Machine-learning estimates, not calculations

formula	method	interfacial work of separation [J/m^2]
R-3m KLaTe2(0001) on P42/mnm ZnF2(100)	ML-predicted r2SCAN+rVV10	0.3